## YHfO2 (R-3m), (10-14) surface
ML-DFT-r2SCAN results
ΔE_O* (r2SCAN): -2.98 eV

## Mn3GaC2(11-20) (#194)
ML-RPBE results
RPBE E_ad(CO): -1.16 eV

## TePt2Zn12Mg21 (Pmmm), (001) surface
ML-DFT-r2SCAN results
ΔE_ads(OH) at the r²SCAN level: -1.64 eV

## MgCo2Ge2(1 1 0) (#139)
an ML model of the study of adsorption in HSE06+D4 (starting from r²SCAN's structures) results
CO adsorption energy (HSE06+D4): -2.00 eV

## CaMoGa4 (Pbam), (211) surface
an ML model of the study of adsorption in HSE06+D4 (starting from r²SCAN's structures) results
HSE06+D4 adsorption energy of sulfur: -2.40 eV

## CaCd2O3(0 1 0) (#9)
ML-DFT-r2SCAN results
ΔE_O* (r2SCAN): 2.91 eV

## CuZn2GaSe4(1 0 2) (#121)
ML-RPBE results
E_ads(C) from RPBE: 4.68 eV

## SrGa2P2(0 0 1) (#10)
ML-RPBE results
E_ads(S) from RPBE: -0.82 eV

## LaSc2SbTe3(0 0 1) (#11)
ML-RPBE results
RPBE E_ad(OH): -0.27 eV

## LaAu4Sn6(2 1 1) (#121)
ML-RPBE results
E_ads(S) from RPBE: -0.87 eV

## Cu2FeCrO4(10-12) (#164)
an ML model of the study of adsorption in HSE06 (starting from r²SCAN+rVV10's structures) results
ΔE_O* (HSE06): 1.91 eV

## Tl3SbO7(0 0 1) (#63)
an ML model of the study of adsorption in HSE06 (starting from r²SCAN's structures) results
OH adsorption energy (HSE06): 1.39 eV

## Hf4MnN2(1 1 0) (#63)
an ML model of the study of adsorption in HSE06+D4 (starting from r²SCAN's structures) results
HSE06+D4 adsorption energy of sulfur: -3.86 eV

## Sb6RhAu(1 0 0) (#200)
ML-RPBE results
E_ads(H) from RPBE: 0.10 eV

## MgSn(BO3)2 (R-3), (11-20) surface
an ML model of the study of adsorption in HSE06 (starting from r²SCAN's structures) results
H2O adsorption energy (HSE06): -1.23 eV

## FeCoRhIr (Pmmm), (011) surface
ML-BEEF-vdW, on RPBE's structures results
H adsorption energy (BEEF-vdW): -0.45 eV

## Sm4GaSbS9(1 0 0) (#41)
ML-DFT-r2SCAN results
ΔE_S* (r2SCAN): -0.02 eV

## Al5As3Te3 (Pmm2), (010) surface
ML-RPBE results
E_ads(O) from RPBE: -0.45 eV

## La3ScSn2(0 1 0) (#71)
an ML model of the study of adsorption in HSE06 (starting from r²SCAN's structures) results
ΔE_H* (HSE06): -0.88 eV

## CaSn2O5(1 1 0) (#63)
ML-DFT-r2SCAN results
ΔE_H* (r2SCAN): -0.08 eV

## Ca3GaN3(1 0 0) (#14)
ML-RPBE results
E_ads(H) from RPBE: -0.62 eV

## ordered RhIn0.5Ga0.5(1 1 0) (#225)
ML-RPBE results
E_ads(H) from RPBE: -0.23 eV

## PdIn(0001) (#191)
ML-DFT-r2SCAN results
ΔE_H* (r2SCAN): -0.42 eV

## Ti2ReHg(2 2 1) (#225)
ML-DFT-r2SCAN results
ΔE_O* (r2SCAN): -2.74 eV

## Fe4Pt5(1 1 0) (#139)
ML-DFT-r2SCAN results
ΔE_ads(OOH) at the r²SCAN level: 3.06 eV

## Ca6HfS8(1 1 1) (#225)
ML-RPBE results
RPBE E_ad(CO): -0.54 eV

## IrPt2Bi4 (C2/m), (21-1) surface
ML-DFT-r2SCAN results
ΔE_ads(CO) at the r²SCAN level: -1.64 eV

## Ba4As2Se (Fd-3m), (110) surface
ML-RPBE results
E_ads(O) from RPBE: -0.33 eV

## MoFeP(1 0 -2) (#11)
an ML model of the study of adsorption in HSE06 (starting from r²SCAN's structures) results
ΔE_S* (HSE06): -2.27 eV

## LaAuZn(11-21) (#189)
ML-DFT-r2SCAN results
ΔE_H* (r2SCAN): -0.56 eV

## Cu2InS3(0 1 0) (#9)
ML-RPBE results
E_ads(H) from RPBE: -0.45 eV

## Mo2Ga(01-11) (#164)
ML-RPBE results
E_ads(N) from RPBE: -0.96 eV